Values estimated by a neural network (not first-principles results)

| crystal | space group | functional | result |
|---|---|---|---|
| GdFeNi4 | P1 | ML-r²SCAN | unscreened plasma frequency 2.8 eV |
| Ga3Te4 | C2/m | ML-r²SCAN+rVV10 | unscreened plasma frequency 2.6 eV |
| Sc18Ni4Bi6Te15Se5 | C2/m | ML-r²SCAN+rVV10 | unscreened plasma frequency 1.1 eV |
| ScFe3Co3BIr | P2/m | ML-r²SCAN | unscreened plasma frequency 3.0 eV |
| Sr2PtSb4Ge3 | P4/mmm | ML-r²SCAN | unscreened plasma frequency 4.6 eV |
| Sr4RhPt | C2/c | ML-r²SCAN | unscreened plasma frequency 2.4 eV |
| LaPtAu | P2/m | ML-r²SCAN | unscreened plasma frequency 3.7 eV |
| Ca3AuAl3Sn2 | P-62m | ML-r²SCAN | unscreened plasma frequency 2.5 eV |
| LaRhZn2 | C2/c | ML-r²SCAN | unscreened plasma frequency 3.3 eV |
| Mg6Al9Zn4InGa3 | I4mm | ML-r²SCAN | Drude plasma frequency calculated with r2SCAN 5.8 eV |
| Sc6Ni16Al7 | Fm-3m | ML-r²SCAN | unscreened plasma frequency 2.3 eV |
| Zr3NbV8 | R3m | ML-r²SCAN | unscreened plasma frequency 2.6 eV |